Machine-learning estimates, not calculations

formula	theory	remark	ideal work of separation [J m⁻²]
Im-3m Ta(110) on Pmc21 InGaN2(100) [wurtzite (11-20)]	surrogate r²SCAN+rVV10	this method failed a lab check: work of separation	3.5
I4/mcm Ta2Si (211)/P63/mmc MoSe2 (0001) stack	surrogate r²SCAN+rVV10	this method failed a lab check: work of separation	0.9